However they are worded, all statements below give machine-learned estimates of the named method's results, not calculations or measurements. Some random noise has been added.

Applied to one Bi atom in place of a host La atom paired with the Cl-on-O substitution at nearest-neighbour distance in hexagonal La2O3 (remark: all defects neutral), surrogate HSE06 gives the pairwise binding energy as -0.60 eV.
Modelling As on the Zn sublattice and the Hf_i defect side by side in crystalline InGaZnO4, with Ga and Zn ordered in rows with surrogate HSE06, one finds that the binding energy (cost of moving the two defects far apart, all species neutral) is about 1.27 eV.
Result for the H-on-Si substitution paired with Au on the Si sublattice at nearest-neighbour distance in SiGe (F-43m), surrogate HSE06 level, binding energy (separated minus paired, all defects neutral): 0.56 eV.
Density functional theory with surrogate r2SCAN puts the dopant segregation energy for the NiGe/Si(111) heterointerface hosting interstitial vanadium (remark: an idealized interface) at about -2.08 eV.
The defect-pair binding energy obtained with surrogate HSE06 for the nearest-neighbour configuration of Ta on a host lattice site and Mn substituting for Ge in Ge (remark: all defects neutral) is about 2.16 eV.
If you need the relaxed separation work (lower of the values for leaving the impurity on the film or on the substrate) for rock salt-type VC(001) coated with Ag(001), with 2.6e14 atoms/cm² of Cr at the boundary (remark: this method has passed no lab check, and failed one on pairs that react), surrogate r2SCAN+rVV10 gives 1.8 J/m2.
Surrogate HSE06 puts the binding energy (energy released when two neutral defects form a neutral pair) for S occupying one Se site in the first coordination shell of an adsorbed Ag atom in monolayer MoSe2 at about 0.7 eV.
Entry for the Hf_i defect where Mo meets Si(001) (remark: an idealized interface): surrogate r2SCAN bulk-to-interface transfer energy (dopant energy at the best interface site minus that in the semiconductor) = -2.5 eV.
The surrogate r2SCAN functional places the relaxed separation energy per unit area for an overlayer of In(101) on MnP-type NiSi(011) with 7.1 atoms of Mn per square nanometre at the buried interface (remark: not checked against measurements) at 2.2 J/m².
For reference, the surrogate HSE06 neutral complex binding energy for the Y-on-Si substitution with N at an interstitial site as its nearest neighbour in SiGe is 2.35 eV.
